{"compound": "Li2La2Ni4O9 (lithium lanthanum nickel oxide)", "space_group": "P-1", "system": "(011) surface", "method": "ML-r2SCAN+U", "ionization energy [eV]": 4.57}
{"compound": "AgPOSe", "space_group": "P21", "method": "ML-DFT-r2SCAN", "effective mass of electrons [mₑ]": 0.85}
{"compound": "amorphous Mg54Si39Ti7 oxynitride with 25% N", "method": "an ML model of a learned potential", "density [g/cm^3]": 2.88}
{"compound": "VMo2GaB4 (vanadium molybdenum gallium boride)", "space_group": "Pmmm", "system": "(112) surface", "method": "ML-DFT-r2SCAN", "surface energy σ [J/m^2]": 1.90}
{"compound": "InGa2AlO6 (indium gallium aluminum oxide)", "space_group": "P-1", "method": "ML-r2SCAN and HSE06", "εs": 10.0}
{"compound": "SrGaTaO5 (strontium gallium tantalum oxide)", "space_group": "C2/c", "system": "lanthanum substituting for strontium, in the growth that favours it most", "method": "ML-r2SCAN with HSE06 band edges", "remark": "further charges may be stable", "midgap formation energy [eV]": -0.87}
{"compound": "MgAg2SiS4", "space_group": "I-4", "system": "(211) surface", "method": "ML-DFT-r2SCAN", "surface energy σ [J/m^2]": 0.57}
{"compound": "YCa2SbO6", "space_group": "P21/c", "method": "ML-DFT-r2SCAN", "direction-averaged phonon thermal conductivity of the isotopically pure crystal at 300 K from the Boltzmann transport equation with r2SCAN [W/mK]": 4.0}